Surrogate-model predictions

crystal	theory	work of separation per unit area [J/m2]
α-Pt2Si(101) grown on cubic NiAl(110)	ML-predicted r2SCAN+rVV10	2.8
L10 MnPt(101) grown on cubic Laves phase ScNi2(110)	ML-predicted r2SCAN+rVV10	3.77
Fm-3m SnTe(100) on Fm-3m PbSe(100)	ML-predicted r2SCAN+rVV10	0.68
fcc Pd(100) grown on 1T-PdTe2(0001)	ML-predicted r2SCAN+rVV10	2.48